Output of a DFT surrogate for materials that may not exist (not first-principles results).

[ML-DFT-r2SCAN] Hf6AgAs2 (P-62m, #189), neutral Hf vacancy (V(Hf)), under hafnium-rich conditions: formation energy = 2.4 eV
[ML-DFT-r2SCAN] ScTi2NbC4 (R-3m), neutral C vacancy, C-rich: formation energy = 0.1 eV
[ML-DFT-r2SCAN] Bi2O2(SeO4) (C2/c, #15), neutral Se vacancy (V(Se)), under selenium-rich conditions: formation energy = 5.7 eV
[ML-r²SCAN+rVV10] Bi3ScTe6 (R-3), neutral Bi vacancy, Bi-rich: formation energy = 2.1 eV
[ML-r²SCAN+U] MnPrO3 (C2/c), neutral O vacancy, O-rich: formation energy = 4.0 eV
[ML-DFT-r2SCAN] ScCu3W2O11 (Fmm2, #42), neutral O vacancy (V(O)), under oxygen-rich conditions: formation energy = 1.2 eV
[ML-r²SCAN+U] KFeH4P4O14 (P-1, #2), neutral O vacancy (V(O)), under oxygen-rich conditions: formation energy = 3.6 eV
[ML-r²SCAN+U] TcNi37OsO40 (P1, #1), neutral O vacancy (V(O)), under oxygen-rich conditions: formation energy = 3.3 eV
[ML-DFT-r2SCAN] YbNiAl (P-62m, #189), neutral Yb vacancy (V(Yb)), under ytterbium-rich conditions: formation energy = 2.8 eV
[ML-r²SCAN+U] Ru2SiO5 (Fddd, #70), neutral Si vacancy (V(Si)), under silicon-rich conditions: formation energy = 8.1 eV
[ML-DFT-r2SCAN] ZrTi3C4 (R-3m), neutral C vacancy, C-rich: formation energy = 0.5 eV
[ML-DFT-r2SCAN] FeMo3Se4 (P-1, #2), neutral Fe vacancy (V(Fe)), under iron-rich conditions: formation energy = 0.0 eV